Estimates, from a fitted model

For each compound: ML-estimated ionisation energy [eV]; ML-estimated room-temperature thermal conductivity [W/m·K]; ML-estimated Young's modulus [GPa]; ML-estimated band gap [eV]; ML-estimated formation enthalpy [eV/atom]
indium trihydride [#198] 6.5, 4.61, 25.2, 4.04, 0.31
NaCrTl2F6 [Fm-3m] 5.8, 0.88, 56, 3.28, -2.6
Sn2Se2S 5.2, 1.01, 39.8, 0.97, -0.47
Ag2KTiF6 6.6, 0.74, 35.7, 3.49, -2.6
Bi2CS 4.9, 2.67, 42.1, 0.72, 0.12